ML estimates.

Fe-B-P metallic glass (16 at.% B and 16 at.% P, balance Fe) by ML-r²SCAN (remark: a learned potential made the glass) -> mass density ρ_m 6.91 g cm⁻³
a-ZrO₂/CoPt interface, interfacial oxygen 7 nm⁻² by ML-r²SCAN (remark: a learned potential made the glass) -> unrelaxed W_sep 2.51 J/m^2
interface of In₀.₈₁₂₅Al₀.₁₈₇₅As with Cd₀.₈₁₂₅Mg₀.₁₈₇₅S₀.₈₇₅Te₀.₁₂₅ on InP(001) by ML-HSE06 + SOC (remark: this method failed a lab check) -> electron barrier from In₀.₈₁₂₅Al₀.₁₈₇₅As into Cd₀.₈₁₂₅Mg₀.₁₈₇₅S₀.₈₇₅Te₀.₁₂₅ 0.14 eV
a-Al₂O₃/crystalline ZrAlC₂ interface by ML-r²SCAN (remark: a learned potential made the glass; this method failed a lab check) -> eWF 3.54 eV